Estimates, from a fitted model

For each compound: ML-estimated volume per atom [Å³]; ML-estimated Debye characteristic temperature [kelvin]
FeGa(LaO₃)₂, 12.1 463
Mo₆P₂.₇₅H₁₈OsC₆N₀.₂₅O₆, 11.1 317
Na₃Ca₃InAs₄, 26 274
Cs₂K₂Ca₂ReBr₁₂, 35 132
YNiMg, 21 277
Sr₂Ge₈Ru₇, 17.5 326
SmSi₂Pd₂, 17.2 334
Yb₂VNO₆, 12.9 362
Na₂BaPtO₄, 14.6 311
C₆H₄HgN₄O₂, 12.0 206
Ba₂CuOsO₆, 13.5 303
K3SmGa3La12O12Ru, 22 268
Au3Ga (space group Pnma), 16.5 146
Ba2MgPd3O6, 15.1 273
Rb₃Mn₆O₁₀, 13.8 371
Ba₃YbSb₂O₉ (space group P6₃/mmc, #194), 15.0 371
ZrTa₂, 20 182
K₄ZrS₄, 31 214
Eu₃Rb₃Hf₂Tl₈S₁₄, 28 162
Tb₄MnS₆O, 20 281
YBaO₃, 16.3 383
AgH₆C₆O₄F, 10.2 273
ReH5Se5ClNO4, 16.2 188
Be4NaVO7, 10.0 678
Cs2Mo2WO10, 17.6 224
NdMgIr, 21 213
AgSn₆H₆ClO₄, 17.0 207
CoH8Cl2O4, 10.4 353
P3Pt, 16.6 435
LiAs₄IO₆, 16.9 256
Sr₂ZrCo₂Sb₄S₁₂, 22 258
Al₆MgZrC₆, 11.7 731